Compound	Space group	Functional	Density [g cm⁻³]
Sr16CeSn7O32	P2/m	ML-r2SCANh	5.68
La6Mg6Be3Bi2Te15	P-1	ML-HSE06	5.46
trigonal KNa3Li4(O2)4	P-3m1	ML-r2SCAN	2.53
La4Mg2Sc2Cu4Si2Ge	Cmmm	ML-r2SCAN	5.37
monoclinic Zn4Ga14Ni3Ir3	C2	ML-r2SCAN	8.89
tetragonal V2PdAg3Sn4	P-4m2	ML-r2SCAN	8.20
triclinic HgC12N6H8Br2	P-1	ML-r2SCAN+rVV10	2.74
orthorhombic Ca3Ni3Ta2	Pnma	ML-r2SCAN	6.35